compound, space group, case, theory, remark, result
CdHgSeTe, "R3m, no. 160", "K_Hg center, at the allowed chemical potentials that minimize its formation energy", ML-r2SCAN+rVV10 with HSE06 band edges, further charges may be stable, formation energy for E_F in the middle of the band gap 1.54 eV
Al2Se4Ti, "P-3m1, no. 164", -, ML-r2SCAN+D4, -, elastic shear modulus 18.1 GPa